{"compound": "orthorhombic Sr3CaO4", "space_group": "Cmmm", "system": "F incorporated on the O sublattice (F_O)", "method": "ML-HSE", "remark": "further charges may be stable", "transition level above valence band (+1/0) [eV]": 4.9}
{"compound": "cubic Sr6ZrSe8", "space_group": "Fm-3m", "system": "Sr-on-Se antisite defect (Sr_Se)", "method": "ML-HSE", "remark": "further charges may be stable", "transition level above valence band (+1/0) [eV]": 2.6}